Estimates, from a fitted model

For each compound: ML-estimated incompressibility [GPa]; ML-estimated thermal conductivity [W/(m K)]
Dy2Y3Co3O12 | 165, 3.33
CaSnS3 | 57, 1.25
RbTlSn2Br6 | 15.0, 0.324
Mo3Sb4.59Te2.41 | 104, 3.73
Y0.6Dy0.4 | 41.1, 9.7
Tc0.4Rh0.6 | 279, 54
Mn2.82Co0.18V2O8 | 109, 2.81
Fe2CdS3 | 56, 2.86
LuVSe4 (I41/amd) | 52, 1.88
In6As | 40.5, 18.5
MnGaPd | 104, 18.6
CaBa2Tl2Cd2O8 | 100, 1.58
Cd0.4Fe2O7Tl1.6 | 167, 2.88
Zr2.86K3.84O0.16 | 12.0, 4.07
TeAl | 27.9, 7.9
Ti2Ho2Se7 | 62, 0.79
Na2SbO3F | 67, 3.27
Al0.77Ga0.23PO4 | 35.8, 3.04
LiYH2S2O9 | 49.3, 1.65
K4TaF9 | 26.5, 1.02
Dy9Nb0.08Sb4.92O5 | 83, 2.35
Re3O | 352, 26.6
SrReH9 | 26.5, 2.23
Rb2NiH12Te2O14 | 32.6, 1.30
SrNbF7 | 44.6, 1.40
Hf2Te3 | 58, 4.51
LiInSe4O8 (F-43m) | 41.2, 1.50
Pt6O | 267, 24.4
TiP2CuO8 | 72, 3.00
Tm0.48In0.48Te (Fm-3m) | 32.9, 0.92
In0.539Nb2.95Ti0.05Te4 | 73, 1.47
VBO4 | 34.4, 10.8